Estimates, from a fitted model

# ML-estimated photoemission threshold [eV]; ML-estimated band gap [electron-volts]; ML-estimated bulk modulus K [GPa]; ML-estimated melting temperature T_m [K]
Sr2.7Ba0.3B3N5: 3.51 3.44 76 1670
CuH4In5SeN3 (P21): 4.92 1.36 52 875
ZrO$_{0.74}$Te$_{1.26}$ (P$\bar{3}$m1): 5.38 0.87 42 1689
NdSeCl: 6.65 2.34 65 1546
Ge$_{3}$P$_{4}$: 5.62 1.15 52 1049
ZnSbSe2: 5.60 1.23 35 957
AlBiCl$_{4.8}$F$_{1.2}$: 8.52 3.73 17 529
Rb0.48Cs0.52Cl: 7.12 8.10 17 893